Task: estimate the ML-r2SCAN+rVV10 and r2SCAN result for In2Zn5Te8 (P2, monoclinic).
Answer: maximum effective transverse piezoelectric coefficient e31,f 0.050 C m⁻²

Task: estimate the ML-r²SCAN result for RuBa3H6O (P4/mbm, tetragonal).
Answer: cohesive energy 3.64 eV per atom

Q: What does ML-r²SCAN give for yttrium heptatantalate (P-6c2, hexagonal)?
A: The largest gap in the phonon spectrum is 29 cm-1.

Task: estimate the ML-r2SCAN+U result for Cu3Sn2Sb2O12 (C2/m).
Answer: energy width of the spin-wave spectrum 21.8 meV

Q: What does ML-r2SCAN+U give for BaMnNiP3O12 (Cc, monoclinic)?
A: The E(VB) − E(VB−1) in the spin channel of the valence-band maximum is 0.020 eV.

Task: estimate the ML-r2SCAN+U result for Mo2AlBa5O11 (Pnma, orthorhombic) (at 300 K).
Answer: lattice thermal diffusivity 0.88 mm²/s

Q: What does ML-r²SCAN give for Ni2OSe (P3m1, trigonal)?
A: The interband part of Im ε(ω) at a photon energy of 0.75 eV is 29.5.

Task: estimate the ML-HSE06 + spin-orbit coupling result for the InxGa1−xAs (x = 0.6875)–In0.8125Al0.1875As0.25P0.75 heterointerface, coherently strained to (001)-oriented GaAs0.5625P0.4375.
Answer: estimated band gap Eg of In0.8125Al0.1875As0.25P0.75 1.50 eV

Q: What does ML-r2SCAN+rVV10 give for SnMnTe3 (P2_1/m, monoclinic)?
A: The vib. free energy (100 K) is 9.8 meV atom⁻¹.

Task: estimate the ML-r2SCAN shifted to the HSE06 gap result for CsAm(SO4)2 (P-1).
Answer: n∞ 1.61

Task: estimate the ML-r²SCAN result for La2Gd7Ge4PtRh2 (R-3m, rhombohedral).
Answer: reflectance at 550 nm 46.3 %

Task: estimate the ML-r2SCAN+U and HSE06 result for CdMnBaF6 (Pca2_1, orthorhombic).
Answer: piezoelectric stress coefficient e33 maximized over crystal orientation 0.37 C m⁻²

Task: estimate the ML-r²SCAN result for Au6CoGa2Sc2Zr9 (F-43m, cubic).
Answer: B/G ratio 2.97

Q: What does ML-r2SCAN+U give for FeY2AsO7 (Pc, monoclinic) (at 300 K)?
A: The lattice thermal conductivity κL for 100 nm grains is 2.70 W/(m K).

Task: estimate the ML-r²SCAN result for RuCuY3 (P2_1/m, monoclinic).
Answer: interband part of Im ε(ω) at a photon energy of 3 eV 12.7

Q: What does ML-r2SCAN+rVV10 and r2SCAN give for In2Sr3As4 (Pnnm, orthorhombic)?
A: The polaron binding energy Ep (holes) is 15.2 meV.